Estimates, from a fitted model

# ML-estimated bandgap [eV]; ML-estimated polycrystalline shear modulus [gigapascals]; ML-estimated microhardness [HV]
NaRb2AsO4, 4.96 17 187
La0.99Nd0.01ZnAsO, 1.51 43 523
Au$_{3}$FMg$_{5}$O$_{9}$, 2.49 56 682
Li$_{2}$Mo$_{2}$O$_{7}$, 3.54 24 329
Ba$_{0.6}$Sr$_{0.4}$MnO$_{3}$, 2.20 63 744
AgAlCd$_{2}$Se$_{4}$, 1.86 17 162
Mg0.4Mn0.6GeO2, 2.46 38 493
Yb2ZnB4O10, 4.22 80 1398
IP$_{3}$Zn$_{2}$, 1.84 30 450
AgAl$_{0.8}$Ga$_{0.2}$Se$_{2}$, 2.42 17 208
Sb2Se2.57S0.43, 1.19 15 83
MnC2(SSi)2, 2.27 43 810
NiTeY (space group F$\bar{4}$3m, cubic), 0.32 33 401
Rb2AgSb, 1.38 7.4 81
Br$_{9}$K$_{3}$Sb$_{2}$, 2.48 6.8 52
CsNdS$_{5}$Se$_{3}$Zr$_{3}$, 1.51 22 273